Output of a DFT surrogate for real and hypothetical materials:

[ML-GGA-PBEsol] monoclinic Cu₈PdPt [No. 4]: ρ(300 K) = 3.64 uOhm cm
[ML-r²SCAN] monoclinic Na₂MnCrO₆ [No. 5]: effective mass (holes) = 7.2 m_0
[ML-r²SCAN] orthorhombic BaSrAl [No. 63], V_Ba× defect, barium chemical potential at its upper limit: E_form = 1.41 eV
[an ML model of a dielectric-dependent hybrid with spin–orbit coupling] Sr₀.₅Ca₀.₅SnO₃/Ba₀.₅Pb₀.₅HfO₃, pseudomorphic on PbZr₀.₇₅Sn₀.₂₅O₃(001) (remark: this method failed a lab check): CBO (second layer − the first layer) = 1.19 eV
[ML-r²SCAN] orthorhombic LiAlTiO₄ [No. 74]: predicted energy gap = 3.05 eV
[ML-r2SCAN+rVV10] rhombohedral Y₃BiSe₆ [No. 148], 300 K: kL (no isotope scattering) = 2.12 W m⁻¹ K⁻¹
[ML-r²SCAN] LaCu2Al2 [I4/mmm], (111) surface: WF = 3.55 eV
[ML-r2SCAN with HSE06's shift] amorphous Ta78B14Hf8 oxide (remark: a learned potential made the glass; this method failed a lab check): predicted Tauc-plot optical bandgap = 4.73 eV